Estimates, from a fitted model

# ML-estimated elastic stiffness constant C11 [gigapascals]; ML-estimated thermal conductivity [W/(cm K)]; ML-estimated Young's modulus [gigapascals]; ML-estimated shear modulus G [GPa]; ML-estimated Debye temperature Θ_D [kelvin]
MoC: 618, 1.30, 546, 238, 760
Na0.94Cs0.06I: 28.8, 0.0115, 19.9, 8.1, 160
TiCu1.27Zr0.7: 166, 0.187, 126, 46.6, 320
Cr0.15Rh0.85: 394, 0.72, 353, 141, 480
Ti0.14Pd0.86: 249, 0.314, 188, 66, 320
YNO4: 142, 0.0441, 91, 34.8, 430
Rb3NaCr2O8: 56, 0.0147, 38.3, 15.3, 270
AgI0.4Cl0.6: 43.0, 0.00232, 17.0, 6.1, 120
P-3m1 Sr0.98Mn0.02O2H2: 89, 0.069, 49.0, 20.0, 330
SeF6: 8.9, 0.0147, 10.6, 4.27, 150
SrAlNi4: 158, 0.219, 135, 51, 350
Ca4Ge3O10: 132, 0.0323, 101, 38.8, 440
Al0.99Ga0.01N: 395, 0.91, 321, 132, 960
SnP0.5As1.5: 96, 0.113, 65, 26.5, 240
PdGeF6: 59, 0.0390, 60, 25.7, 330
Ni0.99Mg0.01F2: 146, 0.097, 117, 46.0, 470